# Machine-learning estimates (not first-principles results)

PbTixGe1−xO3 (x = 0.25)/NaSbO3 heterojunction, (001) orientation, at the in-plane lattice constant of La0.5Bi0.5AlO3 by an ML model of a dielectric-dependent hybrid + spin-orbit coupling (remark: this method failed a lab check) → electron barrier from PbTi0.25Ge0.75O3 into NaSbO3 -0.82 eV
β-(AlxGa1−x)2O3 (x = 0.625)/β-Al0.25In0.25Ga1.5O3 heterojunction, (−201) orientation, at the in-plane lattice constant of β-Ga2O3 by an ML model of a dielectric-dependent hybrid + spin-orbit coupling (remark: this method failed a lab check) → electron barrier from β-Al1.25Ga0.75O3 into β-Al0.25In0.25Ga1.5O3 -0.92 eV
K0.5Ag0.5NbO3/SrHfO3 on BaZrO3(001) by an ML model of a dielectric-dependent hybrid + spin-orbit coupling (remark: this method failed a lab check) → electron barrier from K0.5Ag0.5NbO3 into SrHfO3 2.90 eV
SrGeO3/SrHfxTi1−xO3 (x = 0.25) heterojunction, (001) orientation, at the in-plane lattice constant of BiSc0.75In0.25O3 by an ML model of a dielectric-dependent hybrid + spin-orbit coupling (remark: this method failed a lab check) → electron barrier from SrGeO3 into SrHf0.25Ti0.75O3 1.42 eV
KNbO3/LaAlxLu1−xO3 (x = 0.75) heterojunction, (001) orientation, at the in-plane lattice constant of KNbO3 by an ML model of a dielectric-dependent hybrid + spin-orbit coupling (remark: this method failed a lab check) → electron barrier from KNbO3 into LaAl0.75Lu0.25O3 3.31 eV
PbHfxTi1−xO3 (x = 0.25)/YScO3 heterojunction, (001) orientation, at the in-plane lattice constant of SrTiO3 by an ML model of a dielectric-dependent hybrid + spin-orbit coupling (remark: this method failed a lab check) → electron barrier from PbHf0.25Ti0.75O3 into YScO3 3.32 eV
β-AlInxGa1−xO3 (x = 0.25)/β-Al1.25In0.5Ga0.25O3 heterojunction, (001) orientation, at the in-plane lattice constant of β-In0.25Ga1.75O3 by an ML model of a dielectric-dependent hybrid + spin-orbit coupling (remark: this method failed a lab check) → electron barrier from β-AlIn0.25Ga0.75O3 into β-Al1.25In0.5Ga0.25O3 -0.04 eV
NaNbO3/KTaO3 heterojunction, (001) orientation, at the in-plane lattice constant of Ba0.5Sr0.5TiO3 by an ML model of a dielectric-dependent hybrid + spin-orbit coupling (remark: this method failed a lab check) → electron barrier from NaNbO3 into KTaO3 0.36 eV
SrZrxSn1−xO3 (x = 0.75)/KTaxNb1−xO3 (x = 0.5) heterojunction, (001) orientation, at the in-plane lattice constant of Ba0.5Ca0.5HfO3 by an ML model of a dielectric-dependent hybrid + spin-orbit coupling (remark: this method failed a lab check) → electron barrier from SrZr0.75Sn0.25O3 into KTa0.5Nb0.5O3 -2.55 eV
β-(InxGa1−x)2O3 (x = 0.125)/β-(InxGa1−x)2O3 (x = 0.25) heterojunction, (001) orientation, at the in-plane lattice constant of β-Al0.25Ga1.75O3 by an ML model of a dielectric-dependent hybrid + spin-orbit coupling (remark: this method failed a lab check) → electron barrier from β-In0.25Ga1.75O3 into β-In0.5Ga1.5O3 -0.19 eV
BaZrxTi1−xO3 (x = 0.25)/LaAlxSc1−xO3 (x = 0.25) heterojunction, (001) orientation, at the in-plane lattice constant of LaScO3 by an ML model of a dielectric-dependent hybrid + spin-orbit coupling (remark: this method failed a lab check) → electron barrier from BaZr0.25Ti0.75O3 into LaAl0.25Sc0.75O3 2.77 eV
Ca0.5Pb0.5Zr0.75Sn0.25O3/Ba0.5Sr0.5Zr0.5Sn0.5O3 on LaScO3(001) by an ML model of a dielectric-dependent hybrid + spin-orbit coupling (remark: this method failed a lab check) → electron barrier from Ca0.5Pb0.5Zr0.75Sn0.25O3 into Ba0.5Sr0.5Zr0.5Sn0.5O3 0.76 eV